Neural-network predictions for real and hypothetical materials.

- orthorhombic TaO(OH) in Pnma, no. 62: ML-r2SCAN meta-GGA average longitudinal optical (LO) phonon energy 82.5 meV
- orthorhombic Sc3BSe6 in Pnma, no. 62: ML-r²SCAN+rVV10 and r²SCAN average longitudinal optical (LO) phonon energy 34.0 meV
- trigonal cesium silver sulfide CsAg3S2 in P-3m1, no. 164: ML-r²SCAN+rVV10 and r²SCAN average longitudinal optical (LO) phonon energy 14.9 meV
- monoclinic Ca3Al4N10O4 in C2/c, no. 15: ML-r2SCAN meta-GGA average longitudinal optical (LO) phonon energy 60.4 meV
- tetragonal copper aluminum bromide CuAlBr4 in P-42c, no. 112: ML-r²SCAN+rVV10 and r²SCAN average longitudinal optical (LO) phonon energy 26.4 meV
- monoclinic CaCuSbOSe2 in P2, no. 3: ML-r2SCAN meta-GGA average longitudinal optical (LO) phonon energy 24.0 meV
- hexagonal strontium aluminum fluoride SrAlF5 in P63, no. 173: ML-r2SCAN meta-GGA average longitudinal optical (LO) phonon energy 44.6 meV
- MnOCN in Amm2: ML-r2SCAN meta-GGA average longitudinal optical (LO) phonon energy 52.9 meV